Q: What does ML-r²SCAN give for RaSrAuBi3 (Fmmm, orthorhombic)?
A: The heat of formation is -0.71 eV/atom.

Task: estimate the ML-r²SCAN result for ScMgAgSn (Pmmm, orthorhombic).
Answer: heat of formation -0.38 eV/atom

Task: estimate the ML-r²SCAN result for ErPtGe (P-62m, hexagonal).
Answer: heat of formation -1.21 eV/atom

Task: estimate the ML-r²SCAN result for Ba(HF2)2 (Fddd, orthorhombic).
Answer: heat of formation -2.80 eV/atom

Task: estimate the ML-r²SCAN result for SeFe14Ni (Cmmm, orthorhombic).
Answer: heat of formation 0.00 eV/atom

Q: What does ML-r²SCAN give for TaMoRh6 (P4/mmm, tetragonal)?
A: The heat of formation is -0.43 eV/atom.

Q: What does ML-r²SCAN give for Sc3PuN4 (Cmmm, orthorhombic)?
A: The heat of formation is -1.99 eV/atom.

Q: What does ML-r²SCAN give for bismuth triiodide (BiI3) (R-3c, rhombohedral)?
A: The heat of formation is -0.49 eV/atom.